## TaAsO₄ (P2₁/c)
ML-DFT (r2SCAN) results
electronic permittivity: 4.46

## Mg2TiVN4 (I-4m2), (1110) surface
ML-RPBE results
adsorption energy of OOH by RPBE: 3.22 eV

## I4/mcm Ta5Si3(110) on P63/mmc GaS(0001)
ML-r2SCAN+rVV10 results
remark: this method failed a lab check
work of separation: 1.46 J/m²

## CsGa3Sb2Te2 (I-4m2)
ML-r2SCAN+rVV10 results
predicted band gap: 0.50 eV

## Pd₆Ga₇Sr₃ (C2/m)
ML-DFT (r2SCAN) results
plasma frequency: 3.78 eV

## (1 1 0)-oriented ordered Hf₀.₅Zr₀.₅N surface (P4/mmm)
ML-r2SCAN+rVV10 results
work function: 2.15 eV

## ZnAl3As3S (Pmn21), (010) surface
ML-DFT (r2SCAN) results
surface energy: 0.48 J/m2

## B2 TiTc(100)/γ-Bi₂MoO₆(110) contact
ML-r2SCAN+rVV10 with HSE06 band edges results
remark: this method failed a lab check
electron barrier: 0.17 eV

## K(110) on SrVO3(110) (cubic perovskite structure)
ML-r2SCAN+rVV10 results
remark: this method failed a lab check
work of separation: 0.87 J/m²

## monolayer MoSSe (S side down) on Cd(0001)
ML-r2SCAN+rVV10 results
unrelaxed work of separation: 0.51 J/m²

## Ca₃Ge₂S₂ (R-3m)
ML-r2SCAN+rVV10 results
bulk modulus: 58 GPa

## Ga₂Sr₄SeO₁₀ (P-1)
ML-DFT (r2SCAN) results
hole mass: 3.20 m_e

## Ag₂CaSrPN (P2/m), Sr monovacancy
ML-hybrid DFT (HSE06) results
remark: further charges may be stable
transition level above valence band (0/-1): 0.00 eV

## TaS₂/1L BiOBr contact
ML-r2SCAN+rVV10 results
unrelaxed work of separation: 0.23 J/m²

## InHf3O3N3 (P-31m)
ML-hybrid DFT (HSE06) results
predicted band gap: 3.13 eV

## Sr2YTaO6 (P21/c), Cl on O's site, in the growth that favours it most
ML-r2SCAN with HSE06 band edges results
remark: further charges may be stable
formation energy with Fermi level in mid gap: 0.53 eV

## In₀.₈₇₅Al₀.₁₂₅As₀.₁₈₇₅P₀.₈₁₂₅/InAlAs (In fraction 0.375) heterostructure, (110) orientation, at the in-plane lattice constant of InP
ML-HSE06 + SOC results
remark: this method failed a lab check
electron barrier from the first layer into the second: 0.28 eV

## HfNp₃Na₃S₈ (R-3m)
ML-DFT (r2SCAN) results
mean electron effective mass: 0.46 m_e

## Cd₂CaK₆H₆I₆ (Pmn2₁)
ML-r2SCAN+rVV10 results
hole mass: 4.3 m_e

## AlZn₂CuP₄ (P2₁/c)
ML-r2SCANh results
static dielectric constant: 14.5

## amorphous Y83Fe9La8 oxide
ML-DFT (r2SCAN) results
remark: a learned potential made the glass
static dielectric constant: 19.1

## ordered Nb₂Se₄.₅S₄.₅ (P2₁/c)
ML-r2SCAN+rVV10 results
hole mass: 3.05 m_e

## BiPt₁₇Ag₉ (Imm2)
ML-DFT (r2SCAN) results
shear modulus: 53 GPa

## orthorhombic ZrPtGe(001) on top of cubic Ge(110), coincidence cell 2
ML-r2SCAN+rVV10 results
remark: this method failed a lab check
work of separation: 2.50 J/m²

## Si0.5Ge0.4375Sn0.0625/Ge on Si0.75Ge0.25(001)
ML-HSE06 + SOC results
remark: this method failed a lab check
electron barrier from the first layer into the second: 0.24 eV

## Fe₈La₃B₆ (Fmmm), neutral La monovacancy, La-rich conditions
ML-DFT (r2SCAN) results
formation energy: 2.63 eV

## (1 0 0)-oriented KSi₃As₃ surface (Pmn2₁), from the bulk band edges
ML-r2SCAN+rVV10 results
ionization energy: 4.23 eV

## TiGa₃/O-terminated diamond(110) contact
ML-r2SCAN with HSE06 band edges results
remark: this method failed a lab check
electron barrier: 3.24 eV

## Ca₃P₃N₇ (P2/c)
ML-DFT (r2SCAN) results
static dielectric constant: 16.6

## LuSi/AlGaSb₂(001) contact
ML-DFT (r2SCAN) results
interface energy: 0.42 J/m²

## LaPt2 on β-Ga2O3(100)
ML-r2SCAN with HSE06 band edges results
remark: this method failed a lab check
electron barrier: 0.20 eV

## ordered Ga₀.₂₅Al₀.₇₅As (P-43m), Al monovacancy, defect formation energy minimized over growth conditions
ML-r2SCAN with HSE06 band edges results
remark: further charges may be stable
formation energy with Fermi level in mid gap: 2.92 eV